Task: estimate the ML-r2SCAN+U result for trigonal LaReO<sub>4</sub> (#152).
Answer: shear elastic modulus 49 GPa

Task: estimate the ML-r2SCAN result for Cu4 Ho1 In1 (F-43m, cubic).
Answer: shear elastic modulus 62 GPa

Q: What does ML-r2SCAN give for monoclinic ordered BaSi<sub>1.2</sub>Ge<sub>0.8</sub> (#6)?
A: The shear elastic modulus is 24 GPa.

Task: estimate the ML-r2SCAN result for trigonal Ba<sub>3</sub>Ag<sub>2</sub>Au (#164).
Answer: shear elastic modulus 12 GPa